Approximate values: calculated results with some random noise added.

For Ge_Al, Ge_Ga or Ge_In at the In₀.₅Al₀.₅As/In₀.₅Ga₀.₅As(001) interface (areal density 1.44 × 10¹⁴ cm⁻²), we find the approximate DFT-r2SCAN dopant energy on the In sublattice deep inside In₀.₅Ga₀.₅As, relative to the primary interface site to be about -0.02 eV.
Note on Sn substituting for Ge or Si at the Si₀.₅Ge₀.₅/Si(110) heterointerface (areal density 1.19 × 10¹⁴ cm⁻²) (remark: the alloy is an ordered stand-in): energy difference ΔE (substitutional site in the 3rd Si atomic plane minus main interfacial site) with approximate DFT-HSE06 is about 0.0 eV.
With approximate DFT-r2SCAN, the energy at the Ga site in the second atomic layer of In₀.₂₅Ga₀.₇₅As relative to the main interface site for a substitutional B impurity (Ga or In site) at the In₀.₂₅Ga₀.₇₅As/GaAs(001) interface (areal density 1.56 × 10¹⁴ cm⁻²) is 0.03 eV.
In the approximate DFT-r2SCAN description of Cu in an interfacial interstitial site of the Si₀.₇₅Ge₀.₂₅/Si(001) heterostructure (areal density 1.69 × 10¹⁴ cm⁻²) (remark: the alloy is an ordered stand-in), the energy difference, interfacial interstitial minus principal interface site is 0.00 eV.
For zinc substituted for germanium or silicon at the interface of Ge grown on Si(001) (areal density 1.69 × 10¹⁴ cm⁻²), the substitutional impurity energy in the second atomic plane of germanium, referenced to the principal interface site expected from approximate DFT-HSE06 is about 0.02 eV.
The approximate DFT-r2SCAN data give the energy relative to the main interface site (In site, third atomic layer of InP) for a substitutional Zn impurity (Al or In site) at the In₀.₅Al₀.₅As/InP(001) interface (areal density 1.43 × 10¹⁴ cm⁻²) as about 0.04 eV.
When Cu as an interstitial at the interface of Si on Si0.75Ge0.25(001) (1.66×10¹⁴ per cm²) (remark: the alloy is an ordered stand-in) is treated with approximate DFT-HSE06, the ΔE (interstitial in Si bulk minus main interface site) is about -0.04 eV.
